Estimated by a model fitted to DFT

Within estimated r²SCAN+rVV10, L12 NbRh3(100) with a D88 Ti5Si3(10-10) overlayer is found to have a work of separation of 5.11 J/m².
Within estimated r²SCAN+rVV10, fcc Pt(111) with a L10 MnPt(001) overlayer is found to have a work of separation of 4.95 J/m².
Within estimated r²SCAN+rVV10, ilmenite-type CaSnO3(01-12) with a trigonal CaCd2P2(10-11) overlayer is found to have a work of separation of 0.99 J/m².
hexagonal MnAs(10-10) with a tetragonal Mo2B(001) overlayer was studied in estimated r²SCAN+rVV10, where its work of separation equals 3.29 J/m².